Values estimated by a neural network (not calculations)

IrSi on ZnO(0001); ML-r2SCAN with HSE06 band edges (remark: this method failed a lab check); electron barrier -0.50 eV